Machine-learning estimates, not calculations

- m-ZrO₂, As_Zr-Sr_Zr pair: surrogate HSE (remark: shallow levels aren't counted) trap level Et − Ev (+2/+1) 0.37 eV
- zinc-blende GaP, Ag_Ga-V_P pair: estimated HSE binding energy (Ag_Ga (q = -2) + V_P (q = -1) -> (Ag_Ga-V_P) (q = -3), isolated defects minus complex) 0.45 eV